Surrogate-model predictions

formula	space group	system	method	result
monoclinic ZrO2	-	nearest-neighbor pair of tungsten in place of one zirconium atom and beryllium on the zirconium site	ML-estimated HSE06	energy released by the reaction Be_Zr(-2) + W_Zr(+1) → Be_Zr–W_Zr(-1) 0.72 eV
α-Al2O3	-	one Sn atom in place of a host Al atom and the Re_Al substitutional defect side by side	surrogate HSE06	fixed-charge binding energy (q = +2) -0.33 eV
wurtzite AlN	-	W_Al-Y_Al pair	ML-predicted HSE06	binding energy evaluated at the valence band's top -0.05 eV
rock-salt MgO	-	Al_Mg-Sn_Mg pair	ML-predicted HSE06	neutral complex dissociation energy 0.76 eV
tetragonal SrTiO3	-	magnesium at a titanium site next to phosphorus at a strontium site	ML-predicted HSE06	complex binding energy, Mg_Ti(-2) + P_Sr(+1) → Mg_Ti–P_Sr(-1) 0.36 eV
zinc-blende GaAs	F-43m	one Mg atom in place of a host Ga atom directly beside one Li atom in place of a host Ga atom	ML-predicted HSE06	complex binding energy for total charge -3 -0.61 eV
monoclinic HfO2	-	nearest-neighbour pair of W substituting for Hf and an extra Cr atom between lattice sites	ML-estimated HSE06	binding energy (positive if they attract) (W_Hf(0) + Cr_i(-1) → W_Hf–Cr_i(-1)) 0.94 eV
α-quartz SiO2	-	C on O's site next to I on O's site	estimated HSE06	complex binding energy for total charge 0 2.45 eV
bixbyite In2O3	Ia-3	Zr on In's site next to interstitial vanadium (V, which isn't a vacancy)	ML-HSE06 hybrid DFT	association energy (positive means attraction) for Zr_In[1+] + vanadium_i[3+] ⇌ (Zr_In-vanadium_i)[4+] -1.02 eV
A-type La2O3	-	nearest-neighbour configuration of Mo substituting for La and the Al_La substitutional defect	estimated HSE06	binding energy associated with Al_La(-1) + Mo_La(-2) → Al_La–Mo_La(-3) 0.32 eV
bulk 2H-WS2	-	Li_W-Se_S complex	ML-estimated HSE06	binding energy, neutral complex from neutral partners 0.37 eV
3C-SiC	F-43m	S on C's site next to interstitial Li	ML-predicted HSE06	complex binding energy with E_F at mid-gap -0.96 eV